Surrogate-model predictions

Q: What does ML-r²SCAN+rVV10 give for tetragonal ZnGa2S4(100) on a tetragonal SnO(001) substrate?
A: The work of separation is 0.3 J/m².

Q: What does ML-r²SCAN+rVV10 give for anti-ThCr2Si2-type Gd2BiO2(103) on a tetragonal NbAs(103) substrate?
A: The work of separation is 1.2 J/m².

Q: What does ML-r²SCAN+rVV10 give for hexagonal HfB2(0001) on a HfO2(010) [Pbca] substrate (remark: this method failed a lab check: work of separation)?
A: The work of separation is 3.5 J/m².

Q: What does ML-r²SCAN+rVV10 give for rhombohedral Bi(0001) on a rhombohedral RbNdO2(10-14) substrate (remark: this method failed a lab check: work of separation)?
A: The work of separation is 0.4 J/m².

Q: What does ML-r²SCAN+rVV10 give for Co(0001) on MoSi-ended Mo3Si(001) (A15 structure) (remark: this method has passed no lab check, and failed one on pairs that react)?
A: The work of separation is 4.5 J/m².

Task: estimate the ML-r²SCAN+rVV10 result for B2 TbMg(111) on a L12 NbIr3(111) substrate.
Answer: work of separation 3.7 J/m²

Q: What does ML-r²SCAN+rVV10 give for bcc W(111) on a rhombohedral ZnTiO3(0001) substrate (remark: this method failed a lab check: work of separation)?
A: The work of separation is 2.3 J/m².

Q: What does ML-r²SCAN+rVV10 give for Co(0001) on NbO(110) (niobium monoxide structure) (remark: this method has passed no lab check, and failed one on pairs that react)?
A: The work of separation is 3.3 J/m².

Q: What does ML-r²SCAN+rVV10 give for monoclinic CoGe(110) on a cubic PbS(100) substrate (remark: this method failed a lab check: work of separation)?
A: The work of separation is 1.4 J/m².

Q: What does ML-r²SCAN+rVV10 give for hexagonal Cd(10-11) on a tetragonal CuAu(101) substrate?
A: The work of separation is 2.1 J/m².

Q: What does ML-r²SCAN+rVV10 give for fcc Au(110) on a hexagonal Ti3Se4(10-10) substrate?
A: The work of separation is 1.6 J/m².

Q: What does ML-r²SCAN+rVV10 give for P42/mnm GeO2(110) on P63/mmc CuScO2(11-22)?
A: The work of separation is 1.6 J/m².

Task: estimate the ML-r²SCAN+rVV10 result for hexagonal Nb3Te4(10-10) on a cubic ScNiSb(110) substrate (remark: this method failed a lab check: work of separation).
Answer: work of separation 1.3 J/m²

Q: What does ML-r²SCAN+rVV10 give for Sr(111) on K-terminated KMgF3(001) (remark: this method failed a lab check: a work of adhesion's change between two substrates)?
A: The work of separation is 0.3 J/m².

Task: estimate the ML-r²SCAN+rVV10 result for Fm-3m ThN(100) on Pbcn V2C(111).
Answer: work of separation 2.7 J/m²

Q: What does ML-r²SCAN+rVV10 give for tetragonal Mo3B2(100) on a cubic CsBr(100) substrate (remark: this method failed a lab check: work of separation)?
A: The work of separation is 0.9 J/m².